Machine-learning estimates, not calculations

crystal & method & remark & work of separation W$_{sep}$ [J/m2] \\
\hline
P63/mmc Zr(0001) on P63/mmc Sr(0001) & ML-estimated r2SCAN+rVV10 & - & 1.84 \\
Ta$_{5}$B$_{6}$(010) covered by ScAl$_{3}$(110) & ML-estimated r2SCAN+rVV10 & - & 3.58 \\
PrHg(110) covered by MoP$_{2}$(010) & ML-estimated r2SCAN+rVV10 & - & 2.16 \\
Nb(110)/CaTiO$_{3}$(100) stack & ML-estimated r2SCAN+rVV10 & this method failed a lab check: a work of adhesion's change between two substrates & 2.06 \\
Mo$_{5}$Si$_{3}$(110) covered by V$_{3}$Ge(110) & ML-estimated r2SCAN+rVV10 & - & 5.19 \\
K$_{2}$Pt(110) covered by PrAlO$_{3}$(11$\bar{2}$0) & ML-estimated r2SCAN+rVV10 & - & 1.09 \\
Ni$_{3}$C(01$\bar{1}$2) covered by CoAl(110) & ML-estimated r2SCAN+rVV10 & - & 4.27 \\
I4/mmm TiH2(112) on Fddd TiGe2(010) & ML-estimated r2SCAN+rVV10 & - & 1.99 \\
ZnSe$_{2}$(110) covered by Cr$_{2}$AlC(10$\bar{1}$0) & ML-estimated r2SCAN+rVV10 & this method failed a lab check: work of separation & 1.55 \\
SrCaSi(101) covered by Ag$_{2}$BaGeS$_{4}$(110) & ML-estimated r2SCAN+rVV10 & - & 1.57 \\
Pnma YCrO3(100) on F-43m GaP(110) & ML-estimated r2SCAN+rVV10 & - & 1.65 \\
Pm-3m LaCd(111) on P212121 BaGeO3(001) & ML-estimated r2SCAN+rVV10 & this method failed a lab check: work of separation & 1.16 \\
Nb$_{3}$Pt(111) covered by hexagonal La(0001) & ML-estimated r2SCAN+rVV10 & - & 3.26 \\
RbN$_{3}$(100) covered by TaIrTe$_{4}$(001) & ML-estimated r2SCAN+rVV10 & this method failed a lab check: work of separation & 0.26 \\
P63/mmc Nb4AlC3(0001) on R-3m NaScO2(0001) & ML-estimated r2SCAN+rVV10 & this method failed a lab check: work of separation & 0.64 \\
CdAs$_{2}$O$_{6}$(10$\bar{1}$0) covered by NbAu$_{2}$(10$\bar{1}$1) & ML-estimated r2SCAN+rVV10 & this method failed a lab check: work of separation & 2.69 \\
V(110)/MoB$_{2}$(01$\bar{1}$2) stack & ML-estimated r2SCAN+rVV10 & this method has passed no lab check, and failed one on pairs that react & 5.36 \\
CuPN$_{2}$(101) covered by tetragonal GeO$_{2}$(100) & ML-estimated r2SCAN+rVV10 & - & 1.26 \\
Co(0001)/polar orthorhombic hafnia-type HfO$_{2}$(100) stack & ML-estimated r2SCAN+rVV10 & this method failed a lab check: a work of adhesion's change between two substrates & 1.44 \\
Th$_{2}$N$_{2}$Te(102) covered by tetragonal BaTiO$_{3}$(100) & ML-estimated r2SCAN+rVV10 & - & 1.99 \\
Na$_{3}$Sb(0001) covered by Cd(0001) & ML-estimated r2SCAN+rVV10 & this method failed a lab check: work of separation & 0.55 \\
Rb$_{2}$PtS$_{2}$(001) covered by Cu$_{2}$SnTe$_{3}$(121) & ML-estimated r2SCAN+rVV10 & this method failed a lab check: work of separation & 0.53 \\
P63/mmc Mg(0001) on I41/amd Mo2N(100) & ML-estimated r2SCAN+rVV10 & - & 2.4 \\
Ag$_{3}$Sn(100) covered by Hf$_{2}$Ge(112) & ML-estimated r2SCAN+rVV10 & - & 2.62 \\